Within ML-r2SCAN+rVV10 with HSE06 band edges, a TiN(100)/CrI₃(0001) Schottky contact (remark: this method failed a lab check) is found to have a ΦBn of 0.55 eV.

the BaS(100)/NaScO₂(101̄4) interface was studied in ML-r2SCAN+rVV10 with HSE06 band edges, where its Ev(film) - Ev(substrate) equals 1.02 eV.

Within ML-DFT (r2SCAN), Na₁₁RbGa₄F₂₄ [R3̄] is found to have an ε∞ of 1.94.

Within ML-r2SCAN with HSE06 band edges, Li incorporated on the Zn sublattice (Li_Zn) in Hg₂Cd₂ZnSe₅ [C2] (remark: further charges may be stable) is found to have a charge-state transition level (-/0) referenced to the VBM of 0.01 eV.

NaBr(100)/HfN(100) was studied in ML-r2SCAN+rVV10 (remark: this method failed a lab check), where its work per unit area to separate the interface into two free surfaces equals 0.54 J m⁻².

Within ML-r2SCAN+rVV10, amorphous Zr78Si15La7 oxide (remark: a learned potential made the glass) is found to have a formation energy relative to the pure elements of -3.58 eV/atom.

Within ML-r2SCAN+rVV10, MgScInS4 [P-3m1] is found to have an effective hole mass of 1.45 m_0.

The (100) surface of TlSbI4 [P2/c] was studied in ML-r2SCAN+rVV10, where its valence band maximum below the vacuum level equals 6.02 eV.

Within ML-r2SCAN+U, Zn₃Cr₂Ta₄O₁₆ [P1] is found to have an effective hole mass of 10.7 m_0.

Within ML-hybrid DFT (HSE06), Na2Cl4In3Ga3O12 [C2/m] is found to have an estimated band-gap energy of 3.59 eV.

Within ML-G0W0 with spin-orbit coupling, Sr₁₂Ga₁₄O₃₃ [P1] is found to have an estimated band-gap energy of 5.04 eV.

Sr2Ga2O5 [C2/m] was studied in ML-hybrid DFT (HSE06), where its ε∞ equals 3.20.

LiPbYCl₆ [P3̄1c] was studied in ML-r2SCAN+rVV10, where its effective mass of electrons equals 1.44 m_0.

Ge/Nb site exchange in RbGe₃NbO₉ [P6̄c2] (charge: 0) was studied in ML-DFT (r2SCAN), where its antisite pair formation energy (nearby sites) equals 1.16 eV.

Within ML-DD-RSH-CAM, Sc incorporated on the Bi sublattice (Sc_Bi) in In₃BiO₆ [Ia3̄] (remark: further charges may be stable) is found to have a charge-state transition level (0/+) referenced to the VBM of 0.80 eV.

Within ML-DFT (r2SCAN), Zn in Ag at 600 K is found to have a free energy change per solute atom on segregation from the bulk to grain boundaries of -0.14 eV.

Within ML-r2SCAN+D3, amorphous Sb12Te8As4Se76 (remark: a learned potential made the glass) is found to have an estimated E_gap (excl. tail states) of 1.19 eV.

Al(111) deposited on Pt₂Si(100) was studied in ML-r2SCAN+rVV10 (remark: this method failed a lab check), where its reversible work per unit area to separate the interface into two free surfaces equals 3.01 J m⁻².

Within ML-DFT (r2SCAN), amorphous Mn50Mg45Si5 oxide (remark: a learned potential made the glass) is found to have an energy of formation (E_form) of -2.25 eV/atom.

LiRaAsO₄ [P31c] was studied in ML-hybrid DFT (HSE06), where its estimated band-gap energy equals 5.60 eV.

Dy₂O₃ [C2/m] (300 K) was studied in ML-DFT (r2SCAN), where its isotopically pure lattice thermal conductivity equals 3.9 W/m·K.

Within ML-DFT (r2SCAN), BaGe₂O₂N₂ [P1̄] (300 K) is found to have an isotopically pure lattice thermal conductivity of 3.8 W/m·K.

monolayer PdS2 on Zr(10-10) was studied in ML-r2SCAN+rVV10 with HSE06 band edges (remark: this method failed a lab check), where its ΦBn equals 1.39 eV.

Rh with Zr in solid solution (600 K) was studied in ML-DFT (r2SCAN), where its free energy change per solute atom on segregation from the bulk to grain boundaries equals -0.56 eV.